Learned estimates of DFT results for known or invented materials

| Formula | Symmetry | System | Theory | Remark | Result |
|---|---|---|---|---|---|
| Al₀.₇₅Ga₀.₂₅As₀.₀₆₂₅Sb₀.₉₃₇₅/Al₀.₁₂₅In₀.₈₇₅P, (001) orientation, at the in-plane lattice constant of InAs | - | - | ML-HSE06+SOC | this method failed a lab check | VBO (Al₀.₇₅Ga₀.₂₅As₀.₀₆₂₅Sb₀.₉₃₇₅ − In₀.₈₇₅Al₀.₁₂₅P) 0.57 eV |
| AlGaS3 | Cmc21 | S on Ga's site | ML-r2SCAN+rVV10 with HSE06 band edges | further charges may be stable | E(0/-1) - E_VBM 1.53 eV |
| Cs3K4H2BrCl4 | Cc | - | ML-r2SCAN+rVV10 | - | estimated band-gap energy 4.04 eV |
| (2̄12)-oriented La₆CoRhIn₂ surface | P1̄ | - | ML-r2SCAN | - | work function 2.89 eV |
| tetragonal LaNbO₄ | - | substitutional I impurity at the O site (I(O)), in the growth that favours it most | ML-r2SCAN with HSE06 band edges | further charges may be stable | E_form (EF at midgap) 2.03 eV |
| MoB₂(011̄2) [R3̄m] contact on Si₃N₄(101̄0) [P31c] | - | - | ML-r2SCAN+rVV10 with HSE06 band edges | this method failed a lab check | n-type barrier height 3.95 eV |
| non-crystalline Sr₀.₆₃Hf₀.₃₇O₁.₃₇ | - | - | ML-r2SCAN with HSE06's shift | a learned potential made the glass; this method failed a lab check | estimated optical band gap (Tauc) 4.91 eV |
| KNbO₃/LaLuO₃, (001) orientation, at the in-plane lattice constant of KSbO₃ | - | - | an ML model of a dielectric-dependent hybrid+SOC | this method failed a lab check | VBO (KNbO₃ − LaLuO₃) -0.42 eV |
| barium in tungsten at 650 K | - | - | ML-r2SCAN | - | Gibbs energy of GB segregation -3.08 eV |
| AgGaS₂ | I4̄2d | interstitial Ag (Agᵢ) | ML-HSE06 | further charges may be stable | E(+1/0) - E_VBM 2.26 eV |
| Cs₂Rb₄Ge₃O₆ | Amm2 | - | ML-r2SCAN+rVV10 | - | bulk modulus B 26.6 GPa |
| Cu in Au at 800 K | - | - | ML-r2SCAN | - | Gibbs energy of GB segregation -0.16 eV |
| Sr3Mn3NiPd3Au6 | C2/m | - | ML-r2SCAN | - | estimated band-gap energy 0.00 eV |
| Au(BF₆)₂ | P1̄ | - | ML-r2SCAN+rVV10 | without LO-TO splitting | highest Γ-point phonon frequency 1155 cm⁻¹ |
| non-crystalline S₄₂Sb₅₈ | - | - | ML-r2SCAN with HSE06's shift | a learned potential made the glass; this method failed a lab check | estimated optical band gap (Tauc) 0.70 eV |
| a-SiO₂/a-HfO₂ interface with AgO_x interlayer (Ag dose 10.9×10¹⁴ cm⁻²) | - | - | ML-r2SCAN | a learned potential made the glass; this method failed a lab check; the HfO2 is largely crystalline | threshold voltage shift ΔVth -0.945 V |
| (111)-oriented CaFeB₄ surface | Pbam | - | ML-r2SCAN | - | ΔE_H* (r2SCAN) -1.23 eV |
| ML α-In₂Se₃ (tetrahedral In down)/ZrTe₂ | - | - | ML-r2SCAN+rVV10 | - | energy per unit area to separate the interface into unrelaxed slabs 0.26 J/m^2 |
| KSb₀.₅Nb₀.₅O₃/CaSnO₃, (001) orientation, at the in-plane lattice constant of BaTiO₃ | - | - | an ML model of a dielectric-dependent hybrid+SOC | this method failed a lab check | CBO (CaSnO₃ − KNb₀.₅Sb₀.₅O₃) -0.05 eV |
| ScPd₃/GaN(101̄0) interface | - | - | ML-r2SCAN | - | interfacial energy per unit area (γ_int) 0.85 J/m^2 |
| Cs₃K₃HgF₈ | R3̄m | neutral K-site vacancy (V(K)), K-rich | ML-r2SCAN | - | energy of formation 5.33 eV |
| Fr₂PtPo₂ | Immm | - | ML-r2SCAN+rVV10 | - | me* 0.49 m_e |
| amorphous Si63Mg21B8Al8 oxynitride with 38% N | - | - | ML-r2SCAN with HSE06's shift | a learned potential made the glass; this method failed a lab check | estimated optical band gap (Tauc) 5.28 eV |
| In₀.₉₃₇₅Al₀.₀₆₂₅As₀.₈₇₅Sb₀.₁₂₅/In₀.₆₂₅Ga₀.₃₇₅As₀.₆₈₇₅Sb₀.₃₁₂₅, (001) orientation, at the in-plane lattice constant of GaSb | - | - | ML-HSE06+SOC | this method failed a lab check | VBO (In₀.₉₃₇₅Al₀.₀₆₂₅As₀.₈₇₅Sb₀.₁₂₅ − In₀.₆₂₅Ga₀.₃₇₅As₀.₆₈₇₅Sb₀.₃₁₂₅) -0.18 eV |